Surrogate-model predictions

Q: What does ML-estimated HSE06 give for C on the N sublattice adjacent to one Y atom in place of a host Ga atom in wurtzite GaN [P63mc]?
A: The binding energy for all-neutral constituents is 0.18 eV.

Task: estimate the surrogate HSE06 result for an extra, interstitial manganese atom beside a Fe_Al substitution in θ-Al2O3.
Answer: binding energy for E_F pinned at the valence band's top -0.89 eV

Task: estimate the estimated HSE06 result for a complex of the C-on-O substitution and Ba at a site normally held by Zr at nearest-neighbour separation in m-ZrO2 (remark: shallow levels aren't counted).
Answer: thermodynamic charge transition level (-2/-4) from the valence band 4.21 eV

Task: estimate the estimated HSE06 result for the Lu_Hf-N_i complex in monoclinic HfO2 [P21/c].
Answer: binding energy associated with Lu_Hf(-1) + N_i(+1) → Lu_Hf–N_i(0) 0.55 eV

Task: estimate the surrogate HSE06 result for the Sc_Si-Cu_i complex in 4H-SiC [P63mc].
Answer: binding energy associated with Sc_Si(-1) + Cu_i(+1) → Sc_Si–Cu_i(0) 1.05 eV

Q: What does estimated HSE06 give for Te replacing a Si atom beside substitutional Mn on the Si sublattice in Si-I?
A: The binding energy evaluated at the valence band's top is 0.41 eV.

Task: estimate the ML-predicted HSE06 result for Lu_Ge + V_Ge complex, q = -5 in GeO2 (rutile).
Answer: migration barrier 2.71 eV

Task: estimate the ML-predicted HSE06 result for a complex of Te on the N sublattice and the O_N substitutional defect at nearest-neighbour separation in wurtzite AlN (remark: shallow levels aren't counted).
Answer: E(+2/0) − E_VBM 4.24 eV

Q: What does estimated HSE06 give for Cu on Sc's site next to interstitial Li in bixbyite Sc2O3 (remark: shallow levels aren't counted)?
A: The transition level above valence band (+2/+1) is 0.33 eV.

Task: estimate the estimated HSE06 result for a nearest-neighbor pair of a Ti_Ga substitution and substitutional Re on the Ga sublattice in β-Ga2O3 (remark: shallow levels aren't counted).
Answer: ε(+1/0) referenced to the valence band edge 3.68 eV

Task: estimate the ML-predicted HSE06 result for a complex of Sc replacing an Al atom and a C interstitial in zinc-blende AlAs.
Answer: binding energy, neutral complex from neutral partners 0.4 eV

Task: estimate the ML-estimated HSE06 result for a complex of one Re atom in place of a host Si atom and an extra Li atom between lattice sites at nearest-neighbour separation in alpha-quartz SiO2 (remark: shallow levels aren't counted).
Answer: location of ε(-1/-2) above the valence band edge 7.59 eV

Q: What does surrogate HSE06 give for a complex of O occupying one N site and one Be atom in place of a host Si atom at nearest-neighbour separation in Si2N2O [Cmc21]?
A: The binding energy, neutral complex from neutral partners is 5.79 eV.

Q: What does surrogate HSE06 give for Al on Ge's site next to F on Ge's site in germanium?
A: The Fermi-level-dependent binding energy at the valence band's top is 1.75 eV.